Crystal, Symmetry, Case, Method, Remark, Result
ZrBLaOx glass (Zr:B:La = 57:26:17), -, -, ML-r2SCAN+rVV10, a learned potential made the glass, formation energy per atom -3.45 eV atom⁻¹
SrLaZn₄ intermetallic, No. 191, (112̄2) facet, an ML model of the study of adsorption in HSE06+D4 (starting from r2SCAN's structures), -, adsorption energy E_ads of CO calculated using HSE06 with the D4 dispersion correction -1.39 eV
BaGa₂Br₈ (barium gallium bromide), No. 13, -, ML-r2SCAN+rVV10, -, E_f -1.40 eV atom⁻¹
Cu₂InGaO₄ (copper indium gallium oxide), No. 164, H substituting for O, ML-HSE06, further charges may be stable, (0/−) level relative to the valence band maximum 1.50 eV
Ag₄AlSi (silver aluminum silicide), No. 12, -, ML-r2SCAN, -, compression modulus 102 GPa
La2Si3O9, P63/m, "(0001) surface, from the bulk band edges", ML-HSE06, -, ionization potential 4.25 eV
Se in Ni at 500 K, -, -, ML-r2SCAN, -, free energy of grain boundary segregation -0.93 eV
amorphous Ti0.6Be0.4O1.6 on GaN, -, -, ML-r2SCAN with hybrid band edges, a learned potential made the glass; this method failed a lab check, barrier height for electrons going from GaN to Ti₀.₆Be₀.₄O₁.₆ 0.82 eV